A fitted model's guesses for known or invented materials (not calculations).

crystal  symmetry  case  theory  remark  result
Pr3DySiSb2O11  P-1  -  ML-HSE  -  electronic dielectric constant 3.94
InZn3  I4/mmm  -  ML-r²SCAN  -  K0 66 GPa
PuHf2Zr4S14  I4/m  -  ML-r²SCAN  -  electron band mass 6.7 m0
KErI4  P2/c  (110)-oriented surface, from the bulk band edges  ML-HSE  4f levels left out  IP 6.90 eV